Surrogate-model predictions

ML-HSE06 predicts that a nearest-neighbor pair of calcium in place of one gallium atom and substitutional beryllium on the gallium sublattice in cubic GaAs (remark: shallow levels aren't counted) has an energy of the -1/-2 transition above the valence band top of 0.27 eV. ML-predicted r2SCAN gives S in interstitial configuration in the 0 charge state in bixbyite Y2O3 a migration barrier of 1.27 eV. ML-estimated HSE06 gives iron at a hafnium site paired with a carbon atom at an interstitial site in polar orthorhombic HfO2 (space group Pca21) (remark: shallow levels aren't counted) a +2/-1 transition level relative to the CBM (downward) of 2.42 eV. estimated r2SCAN predicts that diffusing Ba interstitials [+2] in BAs (space group F-43m) (zinc-blende) has a migration energy of 1.78 eV.